CaRh12Y3 [P4/mmm, No. 123] was studied in ML-r2SCAN meta-GGA, where its plasma frequency equals 4.75 eV.